Machine-learning estimates, not calculations

[surrogate r2SCAN+rVV10] P-4m2 AlInP2(100) [zincblende (110)] on I4/m Ba2CaWO6(101): W_sep = 1.15 J/m^2
[surrogate r2SCAN+rVV10] Pbcn V₂C (010)/P4₂/mnm TaO₂ (100): W_sep = 3.49 J/m^2
[surrogate r2SCAN+rVV10] P4/mmm TaRu (101)/P3̄m1 Nd₂O₂Se (011̄1) (remark: this method failed a lab check: work of separation): W_sep = 1.75 J/m^2
[surrogate r2SCAN+rVV10] Fm3̄m Al (111)/Pnma Ni₂Ge (100): W_sep = 2.86 J/m^2
[surrogate r2SCAN+rVV10] P4/nbm BaAl2Te4(100) on R-3m Ca2AsI(10-14): W_sep = 0.32 J/m^2
[surrogate r2SCAN+rVV10] Cmcm V₂B₃ (010)/Pm3̄m LiTl (100): W_sep = 2.34 J/m^2
[surrogate r2SCAN+rVV10] Fm3̄m Pt (100)/Pnma Fe₃C (110): W_sep = 4.81 J/m^2
[surrogate r2SCAN+rVV10] P6₃mc CdS (112̄0)/R3̄m RbLuO₂ (101̄4): W_sep = 0.68 J/m^2
[surrogate r2SCAN+rVV10] Fm3̄m ThN (100)/P6̄m2 NbN (101̄1): W_sep = 2.32 J/m^2
[surrogate r2SCAN+rVV10] Fm-3m HgF2(110) on Pnma GdScO3(100): W_sep = 2.5 J/m^2
[surrogate r2SCAN+rVV10] P21/m TaSe3(001) on I4/mmm Pt2Si(101): W_sep = 1.09 J/m^2
[surrogate r2SCAN+rVV10] R3̄m KYS₂ (101̄4)/P3₁21 Te (101̄0): W_sep = 0.37 J/m^2
[surrogate r2SCAN+rVV10] Pnma BiCuS₂ (001)/Fm3̄m KH (100): W_sep = 0.64 J/m^2
[surrogate r2SCAN+rVV10] Pm-3m TmIn3(111) on P63/mmc Zr(0001): W_sep = 2.87 J/m^2
[surrogate r2SCAN+rVV10] R3̄m Pt₂Te₃ (0001)/P4₁2₁2 Ti₅Si₄ (100): W_sep = 1.73 J/m^2
[surrogate r2SCAN+rVV10] Pm3̄m NbO (100)/P6̄m2 LiPd (101̄0): W_sep = 3.39 J/m^2